Compound & Symmetry & Theory & Predicted bandgap [eV] \\
\hline
Y2HfNbN4 & P2/m & ML-r²SCAN & 0.00 \\
C14H16CdN2S6 & P21/c & ML-r2SCAN+rVV10 & 2.70 \\